Properties predicted by machine learning for real and hypothetical materials (not first-principles results).

Os(0001) on MoSi2(001) (molybdenum disilicide structure) by ML-r2SCAN+rVV10 (remark: this method failed a lab check) => work of separation 4.83 J/m²
Rh(001)/WSi2(001) stack by ML-r2SCAN+rVV10 (remark: this method failed a lab check) => work of separation 5.45 J/m²